melt-quenched amorphous YBaOx (Y:Ba = 54:46) by ML-r2SCAN+rVV10 (remark: a learned potential made the glass) => formation energy E_f -3.39 eV per atom
melt-quenched amorphous LaSiTaOx (La:Si:Ta = 45:39:16) by ML-r2SCAN+rVV10 (remark: a learned potential made the glass) => formation energy E_f -3.39 eV per atom
amorphous S80P10B7La3 oxide by ML-r2SCAN+rVV10 (remark: a learned potential made the glass) => formation energy E_f -1.85 eV per atom
melt-quenched amorphous Ir–Ga–B–P (52 at.% Ir, 5 at.% Ga, 31 at.% B and 12 at.% P) by ML-DFT (r2SCAN) (remark: a learned potential made the glass) => formation energy E_f -0.22 eV per atom
melt-quenched amorphous boron aluminum oxide (B0.67Al0.33O1.5) by ML-r2SCAN+rVV10 (remark: a learned potential made the glass) => formation energy E_f -2.73 eV per atom
amorphous Zr85Mo15 oxide by ML-r2SCAN+rVV10 (remark: a learned potential made the glass) => formation energy E_f -3.41 eV per atom
amorphous As26Ge14Te60 by ML-r2SCAN+rVV10 (remark: a learned potential made the glass) => formation energy E_f 0.09 eV per atom
amorphous Si62B38 oxynitride with 55% N by ML-r2SCAN+rVV10 (remark: a learned potential made the glass) => formation energy E_f -1.72 eV per atom
amorphous Y35Ge34Zr20Al11 oxide by ML-r2SCAN+rVV10 (remark: a learned potential made the glass) => formation energy E_f -3.02 eV per atom
amorphous Si53B47 oxynitride with 15% N by ML-r2SCAN+rVV10 (remark: a learned potential made the glass) => formation energy E_f -2.45 eV per atom
melt-quenched amorphous aluminum boron oxide (Al0.97B0.03O1.5) by ML-r2SCAN+rVV10 (remark: a learned potential made the glass) => formation energy E_f -3.20 eV per atom
melt-quenched amorphous Fe–Co–P (33 at.% Fe, 8 at.% Co and 59 at.% P, ρ = 1.739 g/cm³) by ML-r2SCAN+rVV10 (remark: a learned potential made the glass) => formation energy E_f -0.13 eV per atom
melt-quenched amorphous Si0.929C0.071:H (15 at.% H, ρ = 2.215 g/cm³) by ML-r2SCAN+rVV10 (remark: a learned potential made the glass) => formation energy E_f 0.25 eV per atom
melt-quenched amorphous WTiNbOx (W:Ti:Nb = 73:22:5) by ML-r2SCAN+rVV10 (remark: a learned potential made the glass) => formation energy E_f -2.43 eV per atom
melt-quenched amorphous aluminum silicon sodium oxide (Si/(Al+Si+Na) = 0.11, Na/(Al+Si+Na) = 0.08) by ML-r2SCAN+rVV10 (remark: a learned potential made the glass) => formation energy E_f -3.14 eV per atom
a-Hf–Ge (85 at.% Hf and 15 at.% Ge) by ML-r2SCAN+rVV10 (remark: a learned potential made the glass) => formation energy E_f -0.13 eV per atom
a-Cu–Zr–Co–B (58 at.% Cu, 19 at.% Zr, 10 at.% Co and 13 at.% B) by ML-DFT (r2SCAN) (remark: a learned potential made the glass) => formation energy E_f -0.07 eV per atom
melt-quenched amorphous Te–Se (44 at.% Te and 56 at.% Se) by ML-r2SCAN+rVV10 (remark: a learned potential made the glass) => formation energy E_f 0.09 eV per atom
a-Ni–Fe–Hf (76 at.% Ni, 12 at.% Fe and 12 at.% Hf) by ML-DFT (r2SCAN) (remark: a learned potential made the glass) => formation energy E_f -0.10 eV per atom
amorphous Hf74Mo15B11 oxide by ML-r2SCAN+rVV10 (remark: a learned potential made the glass) => formation energy E_f -3.35 eV per atom
melt-quenched amorphous In–Ge–Te–S (18 at.% In, 21 at.% Ge, 26 at.% Te and 35 at.% S) by ML-r2SCAN+rVV10 (remark: a learned potential made the glass) => formation energy E_f -0.28 eV per atom
amorphous Zr58Co26Bi16 oxide by ML-r2SCAN+rVV10 (remark: a learned potential made the glass) => formation energy E_f -2.96 eV per atom
a-Co–W–P (76 at.% Co, 6 at.% W and 18 at.% P) by ML-DFT (r2SCAN) (remark: a learned potential made the glass) => formation energy E_f -0.05 eV per atom
a-Ni–Au–P (55 at.% Ni, 22 at.% Au and 23 at.% P) by ML-DFT (r2SCAN) (remark: a learned potential made the glass) => formation energy E_f -0.24 eV per atom
amorphous Sb32Si20In7Te41 by ML-r2SCAN+rVV10 (remark: a learned potential made the glass) => formation energy E_f 0.03 eV per atom
amorphous Si56B34Na10 oxide by ML-r2SCAN+rVV10 (remark: a learned potential made the glass) => formation energy E_f -2.79 eV per atom
melt-quenched amorphous WLuMgOx (W:Lu:Mg = 53:44:3) by ML-r2SCAN+rVV10 (remark: a learned potential made the glass) => formation energy E_f -2.84 eV per atom
melt-quenched amorphous InHfSnOx (In:Hf:Sn = 48:31:21) by ML-r2SCAN+rVV10 (remark: a learned potential made the glass) => formation energy E_f -2.41 eV per atom
amorphous C48H25Si20N7 at 2.207 g/cm³ by ML-r2SCAN+rVV10 (remark: a learned potential made the glass) => formation energy E_f 0.12 eV per atom
a-Fe–Co–Zr–B (49 at.% Fe, 14 at.% Co, 6 at.% Zr and 31 at.% B) by ML-DFT (r2SCAN) (remark: a learned potential made the glass) => formation energy E_f -0.07 eV per atom
melt-quenched amorphous lanthanum hafnium barium oxide (Hf/(La+Hf+Ba) = 0.12, Ba/(La+Hf+Ba) = 0.11) by ML-r2SCAN+rVV10 (remark: a learned potential made the glass) => formation energy E_f -3.63 eV per atom
amorphous Ti89H11 at 1.990 g/cm³ by ML-r2SCAN+rVV10 (remark: a learned potential made the glass) => formation energy E_f 0.07 eV per atom